a-Ga0.6Sn0.27Ti0.13O1.7 by ML-r²SCAN (remark: a learned potential made the glass) => static k value 13.7
a-As22Ge14Si64 by ML-r²SCAN (remark: a learned potential made the glass) => static k value 15.0
a-La0.82Si0.18O1.59 by ML-r²SCAN (remark: a learned potential made the glass) => static k value 22.6
a-As22Ge13Te65 by ML-r²SCAN (remark: a learned potential made the glass) => static k value 25.1
a-Zn0.29In0.25Ga0.23Sn0.23O1.47 by ML-r²SCAN (remark: a learned potential made the glass) => static k value 14.3
a-Zr0.37Ge0.3W0.28In0.05O2.255 by ML-r²SCAN (remark: a learned potential made the glass) => static k value 11.9
a-W0.59Al0.22In0.14Ga0.05O2.385 by ML-r²SCAN (remark: a learned potential made the glass) => static k value 9.0
a-In0.43Zn0.35W0.22O1.655 by ML-r²SCAN (remark: a learned potential made the glass) => static k value 15.9
amorphous Nb81Si19 oxide by ML-r²SCAN (remark: a learned potential made the glass) => static k value 17.5
amorphous Si68H24P8 oxide by ML-r²SCAN (remark: a learned potential made the glass) => static k value 4.00
a-Ga0.64Zn0.18Sn0.18O1.5 by ML-r²SCAN (remark: a learned potential made the glass) => static k value 12.5
a-Ca0.65Al0.32Ga0.03O1.175 by ML-r²SCAN (remark: a learned potential made the glass) => static k value 11.7